Surrogate-model predictions

monoclinic HfO$_2$ (P2$_1$/c), $\mathrm{Ta_{Hf}}$-$\mathrm{Nb_{Hf}}$ complex | ML-estimated DFT-HSE06 | binding energy E$_b$ (n-type limit, E$_F$ = E$_c$, positive = bound) -0.07 eV
4H-CSi, $\mathrm{Li_{Si}}$-$\mathrm{Ge_{Si}}$ complex | estimated DFT-HSE06 | binding energy E$_b$ ($\mathrm{Ge_{Si}}^{0}$ + $\mathrm{Li_{Si}}^{2-}$ ⇌ ($\mathrm{Ge_{Si}}$-$\mathrm{Li_{Si}}$)$^{2-}$, positive = bound) -0.04 eV